Machine-learning estimates, not calculations

[ML-estimated r²SCAN+rVV10] orthorhombic Cs2Se3(010) with a cubic CdS(100) overlayer: work of separation = 0.53 J/m²
[ML-estimated r²SCAN+rVV10] cubic TiPtGe(110) with a fcc Cu(110) overlayer (remark: this method failed a lab check: work of separation): work of separation = 3.36 J/m²
[ML-estimated r²SCAN+rVV10] α-Pt2Si(112) with a tetragonal Pd4S(100) overlayer: work of separation = 3.4 J/m²
[ML-estimated r²SCAN+rVV10] hexagonal WS2(0001) with a cubic MgAu(100) overlayer (remark: this method failed a lab check: work of separation): work of separation = 1.02 J/m²
[ML-estimated r²SCAN+rVV10] cubic Si(111) with a hexagonal La(0001) overlayer (remark: this method failed a lab check: work of separation): work of separation = 3.35 J/m²
[ML-estimated r²SCAN+rVV10] P6/mmm LaZn5(0001) on F-43m CdTe(111)A (remark: this method failed a lab check: work of separation): work of separation = 1.21 J/m²
[ML-estimated r²SCAN+rVV10] cubic ZrB12(100) with a cubic LaCd(100) overlayer: work of separation = 3.34 J/m²
[ML-estimated r²SCAN+rVV10] P4/nmm TaMoN(001) on P63/mmc Tc(0001): work of separation = 2.86 J/m²
[ML-estimated r²SCAN+rVV10] cubic AgBr(110) with a bcc Na(110) overlayer (remark: this method failed a lab check: work of separation): work of separation = 0.89 J/m²
[ML-estimated r²SCAN+rVV10] cubic LaRu2(110) with a L12 VRh3(110) overlayer: work of separation = 4.75 J/m²
[ML-estimated r²SCAN+rVV10] rock-salt TbTe(100) with a tetragonal Sn(100) overlayer: work of separation = 0.94 J/m²
[ML-estimated r²SCAN+rVV10] In(101)/BaF2(110) (fluorite type) interface (remark: this method failed a lab check: a work of adhesion's change between two substrates): work of separation = 0.35 J/m²
[ML-estimated r²SCAN+rVV10] orthorhombic Ca2Si(001) with a hexagonal Ru(10-10) overlayer (remark: this method failed a lab check: work of separation): work of separation = 3.02 J/m²
[ML-estimated r²SCAN+rVV10] bcc Li(110) with a hexagonal Ti(10-10) overlayer: work of separation = 1.9 J/m²
[ML-estimated r²SCAN+rVV10] PuBr3-type DyCl3(010) with an orthorhombic BiInO3(100) overlayer: work of separation = 0.44 J/m²
[ML-estimated r²SCAN+rVV10] cubic Rb2Te(111) with a hexagonal Co(0001) overlayer (remark: this method failed a lab check: work of separation): work of separation = 0.37 J/m²